Surrogate-model predictions

We ran ML-estimated r2SCAN+rVV10 on Pt2Ge3 (201) (Pnma) covered by W (100) (Im-3m) and found that its work of separation is 4.21 J/m².